ML estimates for real and hypothetical materials.

We ran ML-DFT-r2SCAN on Nd3AgSiSe7 (space group P63) (remark: 4f levels left out) and found that its estimated minimum direct band gap is 2.0 eV.